Values estimated by a neural network for real and hypothetical materials:

ZrLaGe [Pnma]
functional: ML-r²SCAN
transverse sound speed: 2.35 km/s

Sc3Ir2Sn4 [C2/m]
functional: ML-r²SCAN
resistivity times mean free path along worst axis: 36.3 ×10⁻¹⁶ Ω m²

half-Heusler TiNiSi
functional: ML-HSE
reflectance below the gap: 0.386

CaMg2Ga2O6 [Pn-3m]
functional: ML-r²SCAN
strongest infrared line's intensity: 2743 km/mol

KY2S3 [C2/m]
functional: ML-r²SCAN
net magnetic moment: 0.000 μB/atom

Pa2OTe4Cl10 [#2]
functional: ML-r²SCAN+rVV10 shifted to the HSE06 gap
birefringence at long wavelengths: 0.75

HfNiGe [#216]
functional: ML-r²SCAN
highest phonon frequency: 271 cm-1

Hf4In8Pd3Ru9 [#12]
functional: ML-r²SCAN
cohesive energy: 5.12 eV/atom

TaCoRu [#194]
functional: ML-r²SCAN
longitudinal sound speed: 5.54 km/s

UGa6O12 [#14]
functional: ML-r²SCAN
density: 6.74 g/cm³

Na2Hf2SnSe6 [#38]
functional: ML-r²SCAN+rVV10
net magnetic moment: 0.000 μB/atom

Sc2S3 (001)/Sb2S3 (100) junction, coincidence cell 2
functional: ML-r²SCAN+rVV10
interface dipole: 0.25 eV

CaRuFe5 [P42/n]
functional: ML-r²SCAN
interband ε2 (1.5 eV): 27.6

VRu3P2 [#26]
functional: ML-r²SCAN
rms Fermi velocity: 1.56 ×10⁵ m/s

Pt (111)/W2B (101) (CuAl2 type) interface
functional: ML-r²SCAN+rVV10
spacing: 1.91 Å

Ta5NbSb2 [#115]
functional: ML-r²SCAN
rms Fermi velocity: 3.92 ×10⁵ m/s

BiCaS2Cl [Pnma]
functional: ML-r²SCAN
hole mass (along c): 3.5 m_e

Sr2LaAg5S6 [C2/m], Sr on Ag's site, in the growth that favours it most
functional: ML-r²SCAN with HSE06 band edges
remark: further charges may be stable
formation energy with Fermi level at valence band top (charge 0): 2.21 eV

CuGaSi2P4 [I-42m]
functional: ML-HSE06+D3
net magnetic moment: 0.000 μB/atom

Cu8GaSi2 [#71]
functional: ML-r²SCAN
mean interband ε2 from 800 to 2500 nm: 41.0

Na9Li2In4O12 [#166]
functional: ML-r²SCAN
states at Fermi level: 0.273 per eV per atom

Ag3PS4 (010)/Ge (100) junction
functional: ML-r²SCAN+rVV10
shortest distance across: 2.36 Å

Ca3Y7Ir3S4 [#216]
functional: ML-r²SCAN
universal anisotropy index: 0.162

C2Ag2O4 [#14]
functional: ML-r²SCAN+rVV10 shifted to the HSE06 gap
estimated onset above band gap: 0.163 eV

Zr5Sb3N [#193]
functional: ML-r²SCAN
sunlight absorbed by an opaque piece: 44.9 %

Pd2TiSi [#63]
functional: ML-r²SCAN
interband ε2 (1.25 eV): 29.9

La2PtGa3 [#187]
functional: ML-r²SCAN
elastic constant (C11): 125 GPa

SrHf(PO4)2 [C2/m], at 300 K
functional: ML-r²SCAN
lattice thermal diffusivity: 0.83 mm²/s

Rh3GaBr3 [Pm-3m]
functional: ML-r²SCAN+rVV10
remark: probably metallic, and in good metals electrons carry most of the heat
minimum lattice thermal conductivity: 0.573 W/(m K)

Ba4Sb2Te [#9]
functional: ML-r²SCAN+rVV10 shifted to the HSE06 gap
refractive index at 589 nm (along c): 3.83

CdTe (110)/Zr2Ga interface
functional: ML-r²SCAN with HSE06 band edges
remark: this method failed a lab check
hole barrier: 1.25 eV

Ni2CrGa [#225], (111) facet
functional: ML-r²SCAN
tensile surface stress averaged over directions: 1.47 N/m